## Ga2Tl4S7 (space group R3m)
ML-r²SCAN results
compression modulus: 29 GPa